material=Ca0.6Sr2.4Al2N4, property=ML-estimated band-gap energy, value=2.9 electron volts